ML estimates for possibly hypothetical materials (not first-principles results)

With ML-r2SCAN+rVV10, we obtain for monolayer GaTe in contact with RhTe2 a unrelaxed work of separation of 0.28 J/m².

With ML-r2SCAN+rVV10, we obtain for monolayer Sb2Te3 in contact with Pb (100) a unrelaxed work of separation of 0.40 J/m².

With ML-r2SCAN+rVV10, we obtain for monolayer BiOBr in contact with Ta2Se a unrelaxed work of separation of 0.27 J/m².

With ML-r2SCAN+rVV10, we obtain for monolayer Bi2Te3 on HfN(100) a unrelaxed work of separation of 1.39 J/m².

With ML-r2SCAN+rVV10, we obtain for monolayer PbI2 in contact with Ag (100) a unrelaxed work of separation of 0.40 J/m².

With ML-r2SCAN+rVV10, we obtain for monolayer MoSi2N4 in contact with Sn (100) a unrelaxed work of separation of 0.32 J/m².

Calculations on monolayer PtS2 in contact with ZrSiTe with ML-r2SCAN+rVV10 yield a unrelaxed work of separation of 0.27 J/m².

With ML-r2SCAN+rVV10, we obtain for monolayer TiS3 on Zn(10-10) a unrelaxed work of separation of 0.45 J/m².

Calculations on monolayer PdSe2 in contact with Au (111) with ML-r2SCAN+rVV10 yield a unrelaxed work of separation of 0.83 J/m².

Calculations on monolayer ZrS3 in contact with HfTe2 with ML-r2SCAN+rVV10 yield a unrelaxed work of separation of 0.26 J/m².

With ML-r2SCAN+rVV10, we obtain for monolayer PdS2 in contact with Au (110) a unrelaxed work of separation of 0.85 J/m².

With ML-r2SCAN+rVV10, we obtain for monolayer TiS3 in contact with Nb2CS2 a unrelaxed work of separation of 0.31 J/m².

Calculations on monolayer SnO in contact with NbS2 with ML-r2SCAN+rVV10 yield a unrelaxed work of separation of 0.30 J/m².

Calculations on monolayer SnSe2 in contact with As (0001) with ML-r2SCAN+rVV10 yield a unrelaxed work of separation of 0.32 J/m².

Calculations on monolayer BiOBr in contact with Cu3Au (111) with ML-r2SCAN+rVV10 yield a unrelaxed work of separation of 0.41 J/m².

With ML-r2SCAN+rVV10, we obtain for monolayer WSSe (S side down) in contact with Rh (111) a unrelaxed work of separation of 1.43 J/m².

Calculations on monolayer phosphorene in contact with NbC (100) with ML-r2SCAN+rVV10 yield a unrelaxed work of separation of 0.92 J/m².

Calculations on monolayer PtS2 in contact with Zn (10-10) with ML-r2SCAN+rVV10 yield a unrelaxed work of separation of 0.51 J/m².

Calculations on monolayer WSe2 in contact with Ni (111) with ML-r2SCAN+rVV10 yield a unrelaxed work of separation of 1.07 J/m².

With ML-r2SCAN+rVV10, we obtain for monolayer WSSe (S side down) in contact with TiS2 a unrelaxed work of separation of 0.29 J/m².

With ML-r2SCAN+rVV10, we obtain for monolayer ZrS3 on Au(100) a unrelaxed work of separation of 0.63 J/m².

Calculations on monolayer h-BN in contact with AuIn2 (111) with ML-r2SCAN+rVV10 yield a unrelaxed work of separation of 0.28 J/m².

Calculations on monolayer antimonene on IrO2(110) with ML-r2SCAN+rVV10 yield a unrelaxed work of separation of 2.43 J/m².

Calculations on monolayer BiOCl on Tl(0001) with ML-r2SCAN+rVV10 yield a unrelaxed work of separation of 0.33 J/m².

Calculations on monolayer PdS2 on Ti(0001) with ML-r2SCAN+rVV10 yield a unrelaxed work of separation of 6.92 J/m².

With ML-r2SCAN+rVV10, we obtain for monolayer GaSe in contact with VTe2 a unrelaxed work of separation of 0.25 J/m².

Calculations on monolayer GaTe on W(111) with ML-r2SCAN+rVV10 yield a unrelaxed work of separation of 3.29 J/m².

Calculations on monolayer α-In2Se3 (tetrahedral In down) in contact with Ru (10-10) with ML-r2SCAN+rVV10 yield a unrelaxed work of separation of 4.29 J/m².

With ML-r2SCAN+rVV10, we obtain for monolayer WS2 in contact with ZrSiSe a unrelaxed work of separation of 0.30 J/m².

With ML-r2SCAN+rVV10, we obtain for monolayer GaS in contact with HfN (100) a unrelaxed work of separation of 1.91 J/m².

Calculations on monolayer GaSe on TiN(100) with ML-r2SCAN+rVV10 yield a unrelaxed work of separation of 0.59 J/m².